Machine-learning estimates, not calculations

When an indium–nitrogen defect pair (In_Hf–N_i) in monoclinic HfO2 (P2_1/c) is calculated with ML-predicted HSE06 (remark: shallow levels aren't counted), the transition level above valence band (+2/+1) is 1.36 eV. When a boron–barium defect pair (BSi–BaSi) in low quartz (SiO2) is calculated with ML-HSE06, the binding energy (positive if they attract) (between neutral defects) is 2.52 eV. When a calcium–sodium defect pair (Ca_Ga–Na_i) in beta-Ga2O3 (C2/m) is calculated with surrogate HSE06, the binding energy (positive if they attract) (between neutral defects) is 4 eV. When vacancy-mediated lutetium diffusion on the silicon sublattice in SiC (P6_3mc) (4H, singly positive) is calculated with ML-estimated HSE06, the migration barrier is 6.25 eV.